According to ML-r2SCAN+rVV10, Sb(SO4)(OH)·H2O (P2_1/c, #14) has a hole mass of 3 m_0.
According to ML-r2SCAN, α-terbium metaborate has a hole mass of 2.3 m_0.
According to ML-r2SCAN+U, Cr4Nb4Zr4S3O21 (P-1, #2) has a hole mass of 9 m_0.
According to ML-r2SCAN+rVV10, ZrK2Br4F2 (C2/m, #12) has a hole mass of 1.4 m_0.
At the ML-r2SCAN+rVV10, without spin-orbit coupling, averaged at 300 K, over all directions level, Na3AsSe4 (P-42_1c, #114) shows an average hole effective mass of 1.3 m_0.
According to ML-r2SCAN+rVV10, Ca5SeO4 (P1, #1) has a hole mass of 1.5 m_0.
According to ML-r2SCAN+rVV10, SrFCl (Pnma, #62) has a hole mass of 3 m_0.
At the ML-r2SCAN level, LaCs2IO6 (Fm-3m, #225) shows a hole mass of 3 m_0.